crystal & space group & functional & result \\
\hline
Nb3BiN & Cmcm & ML-r2SCAN & unscreened intraband plasma energy 3.44 eV \\
Rb-Na-Ag compound RbNa$_8$Ag$_4$ & P3m1 & ML-r2SCAN & Debye velocity 1.57 km/s \\